MgSiAsP (space group I2_12_12_1), arsenic on the silicon site by ML-r2SCAN with HSE06 band edges (remark: further charges may be stable) => transition level above valence band (0/-1) 1.76 eV
Ca4AgSn3 (space group P4/mmm) by ML-r2SCAN => energy of formation -0.61 eV/atom